| formula | space group | case | method | remark | result |
|---|---|---|---|---|---|
| Sr2IrSi3Zn4 | P-4m2, No. 115 | - | ML-DFT (r2SCAN) | - | highest plasma frequency ωp in any direction 4.87 eV |
| RhGeAs | P21/c, No. 14 | - | ML-r²SCAN+rVV10 | - | density of electronic states at εF 0.258 per eV per atom |
| film of Pd(001) on TiO2(001) (anatase type) | - | - | ML-r²SCAN+rVV10 | - | vertical distance across the interface 1.78 Å |
| zinc tin oxide (ZnSn2O5) | Cmcm, No. 63 | point defect Ru_Sn | ML-r²SCAN with HSE06 band edges | further charges may be stable | trap depth Ec − Et (+1/0) 1.31 eV |
| La4Ag4O4Se3S | P4mm, No. 99 | - | ML-DFT (r2SCAN) | - | vibrational contribution to the free energy at 298 K -28 meV atom⁻¹ |
| V3P3Ge2 | Pnma, No. 62 | - | ML-DFT (r2SCAN) | - | mean-field ordering temperature 287 K |
| sodium calcium tin oxide (Na2Ca3Sn6O16) | P-1, No. 2 | - | ML-DFT (r2SCAN) | - | B 104 GPa |
| KPbLaBr6 | P-31c | - | ML-r²SCAN+rVV10 shifted to the HSE06 gap | - | index of refraction along c at a wavelength of 589 nm 1.85 |